# Approximate values from a learned model for possibly hypothetical materials

According to ML-r²SCAN+rVV10, non-crystalline (Y₂O₃)₀.₂₆₆(HfO₂)₀.₄₄₃(ZrO₂)₀.₁₅₂(SiO₂)₀.₁₃₉ (remark: a learned potential made the glass) has a formation energy relative to the pure elements of -3.7 eV per atom.

According to ML-r²SCAN+rVV10, amorphous Ag48H30N17O5 at 1.809 g/cm³ (remark: a learned potential made the glass) has a formation energy relative to the pure elements of 0.0 eV per atom.

According to ML-r²SCAN+rVV10, non-crystalline (B₂O₃)₀.₄₂₆(Al₂O₃)₀.₂₇₈(SiO₂)₀.₂₆₁(La₂O₃)₀.₀₃₅ (remark: a learned potential made the glass) has a formation energy relative to the pure elements of -2.9 eV per atom.

According to ML-r²SCAN+rVV10, non-crystalline Si₄C₆₅N₆H₂₅ (at.%, density 2.161 g/cm³) (remark: a learned potential made the glass) has a formation energy relative to the pure elements of 0.2 eV per atom.

According to ML-r²SCAN+rVV10, amorphous Hf69Ti18Y13 oxide (remark: a learned potential made the glass) has a formation energy relative to the pure elements of -3.7 eV per atom.

According to ML-r²SCAN+rVV10, non-crystalline (HfO₂)₀.₅₂₇(TiO₂)₀.₃₉₈(Ta₂O₅)₀.₀₇₅ (remark: a learned potential made the glass) has a formation energy relative to the pure elements of -3.5 eV per atom.

At the ML-r²SCAN+rVV10 level, amorphous Ta77Si12Hf11 oxide (remark: a learned potential made the glass) shows a formation energy relative to the pure elements of -3.1 eV per atom.

According to ML-r2SCAN meta-GGA, a-Ni₆₇B₃₃ (remark: a learned potential made the glass) has a formation energy relative to the pure elements of -0.2 eV per atom.

At the ML-r2SCAN meta-GGA level, a-Co₃₃Fe₂₄Nb₉P₃₄ (remark: a learned potential made the glass) shows a formation energy relative to the pure elements of -0.3 eV per atom.

At the ML-r²SCAN+rVV10 level, non-crystalline (BaO)₀.₄₆₄(SnO₂)₀.₃₄₅(Ta₂O₅)₀.₁₁₃(In₂O₃)₀.₀₇₇ (remark: a learned potential made the glass) shows a formation energy relative to the pure elements of -2.6 eV per atom.

At the ML-r2SCAN meta-GGA level, a-Fe₈₀Nb₁₄Ta₆ (remark: a learned potential made the glass) shows a formation energy relative to the pure elements of 0.1 eV per atom.

At the ML-r2SCAN meta-GGA level, a-Fe₆₁Zr₈Si₂₉B₂ (remark: a learned potential made the glass) shows a formation energy relative to the pure elements of -0.2 eV per atom.

At the ML-r²SCAN+rVV10 level, amorphous Si67P25Al8 oxide (remark: a learned potential made the glass) shows a formation energy relative to the pure elements of -2.8 eV per atom.

At the ML-r2SCAN meta-GGA level, non-crystalline B₃₅P₆₅ (remark: a learned potential made the glass) shows a formation energy relative to the pure elements of -0.1 eV per atom.

According to ML-r2SCAN meta-GGA, a-Fe₄₆Ba₂₉Co₂₅ (remark: a learned potential made the glass) has a formation energy relative to the pure elements of 0.1 eV per atom.

According to ML-r²SCAN+rVV10, non-crystalline (In₂O₃)₀.₄₁₇(Al₂O₃)₀.₂₇(SnO₂)₀.₂₆₁(Nb₂O₅)₀.₀₅₂ (remark: a learned potential made the glass) has a formation energy relative to the pure elements of -2.3 eV per atom.

At the ML-r²SCAN+rVV10 level, amorphous Co46Hf29Ca25 oxide (remark: a learned potential made the glass) shows a formation energy relative to the pure elements of -2.8 eV per atom.

According to ML-r²SCAN+rVV10, non-crystalline (Al₂O₃)₀.₄₆(TiO₂)₀.₅₄ (remark: a learned potential made the glass) has a formation energy relative to the pure elements of -3.3 eV per atom.

According to ML-r²SCAN+rVV10, amorphous B51Bi49 oxide (remark: a learned potential made the glass) has a formation energy relative to the pure elements of -1.9 eV per atom.

According to ML-r2SCAN meta-GGA, non-crystalline Si₇₀P₃₀ (at.%) (remark: a learned potential made the glass) has a formation energy relative to the pure elements of 0.0 eV per atom.

At the ML-r²SCAN+rVV10 level, non-crystalline In₂₅Ta₇Si₁₈Se₅₀ (remark: a learned potential made the glass) shows a formation energy relative to the pure elements of -0.4 eV per atom.

At the ML-r²SCAN+rVV10 level, non-crystalline (In₂O₃)₀.₆₂₆(Ga₂O₃)₀.₁₁₃(SnO₂)₀.₁₇₄(ZrO₂)₀.₀₈₇ (remark: a learned potential made the glass) shows a formation energy relative to the pure elements of -1.9 eV per atom.

According to ML-r²SCAN+rVV10, non-crystalline As₂₈Te₄₀Se₁₅S₁₇ (remark: a learned potential made the glass) has a formation energy relative to the pure elements of 0.0 eV per atom.

At the ML-r²SCAN+rVV10 level, non-crystalline As₂₆Se₃₇S₃₇ (remark: a learned potential made the glass) shows a formation energy relative to the pure elements of 0.0 eV per atom.

At the ML-r²SCAN+rVV10 level, amorphous Sb26Ge10Te64 (remark: a learned potential made the glass) shows a formation energy relative to the pure elements of 0.0 eV per atom.

At the ML-r²SCAN+rVV10 level, melt-quenched amorphous Na0.91Zr0.09O0.635 (remark: a learned potential made the glass) shows a formation energy relative to the pure elements of -1.9 eV per atom.

At the ML-r²SCAN+rVV10 level, non-crystalline Sn₁₇Si₃₈Te₄₅ (remark: a learned potential made the glass) shows a formation energy relative to the pure elements of 0.0 eV per atom.

According to ML-r²SCAN+rVV10, non-crystalline (ZrO₂)₀.₃₅₁(HfO₂)₀.₃₅₁(Al₂O₃)₀.₁₅₆(Y₂O₃)₀.₁₄₃ (remark: a learned potential made the glass) has a formation energy relative to the pure elements of -3.6 eV per atom.

According to ML-r²SCAN+rVV10, non-crystalline (HfO₂)₀.₄₇(BaO)₀.₃₄(SrO)₀.₁₉ (remark: a learned potential made the glass) has a formation energy relative to the pure elements of -3.5 eV per atom.

At the ML-r²SCAN+rVV10 level, non-crystalline Hf₀.₅₇Al₀.₄₃O₁.₃₈₈N₀.₂₆₄ (remark: a learned potential made the glass) shows a formation energy relative to the pure elements of -3.2 eV per atom.

According to ML-r²SCAN+rVV10, amorphous Sn51In31Ge18 oxide (remark: a learned potential made the glass) has a formation energy relative to the pure elements of -1.7 eV per atom.

At the ML-r2SCAN meta-GGA level, a-W₆₂Co₆B₃₂ (remark: a learned potential made the glass) shows a formation energy relative to the pure elements of 0.1 eV per atom.